Values estimated by a neural network for known or invented materials

1. La4CoAg3 (P4/mmm): ML-r2SCAN estimated bandgap 0.00 eV
2. ordered Mg0.25Cd0.75S (I-42m): ML-r2SCAN+rVV10 estimated bandgap 2.11 eV
3. Rb2NaTiOF5 (I4mm): ML-r2SCAN estimated bandgap 4.55 eV
4. B2CRh2Sm (I4/mmm): ML-r2SCAN (remark: 4f levels left out) estimated bandgap 0.00 eV
5. Mg8Ti2V10Ag2Pt3 (Pm): ML-r2SCAN estimated bandgap 0.00 eV
6. Sc8Mn18C8O11 (P-3c1): ML-r2SCAN estimated bandgap 0.00 eV
7. Bi7O9Rb3Te3 (P63): ML-r2SCAN estimated bandgap 1.71 eV
8. B4MnTa2 (Immm): ML-r2SCAN estimated bandgap 0.00 eV